Al7Si8RuO8 (R-3m) / ML-HSE06 / predicted VBM–CBM gap: 0.1 eV
rhombohedral Tl2GdInBr6 (R-3) / ML-HSE06 / predicted VBM–CBM gap: 3.4 eV